Estimates, from a fitted model

Columns: ML-estimated transverse sound speed [mm/μs]; ML-estimated compression modulus [gigapascals]
Li3MgSb3Te6S 1.72, 27.8
Zr0.9Fe0.1P0.935 3.83, 145
ZrAgBiTe4 1.53, 37.5
Sn2.9Si0.1S 1.63, 39.8
InGePt3 1.81, 171
Mg2Ge0.711Si0.079Sn0.2Sb0.01 3.62, 52
ZrC0.6545N0.2805 5.1, 230
Cu0.06Au0.94 1.24, 175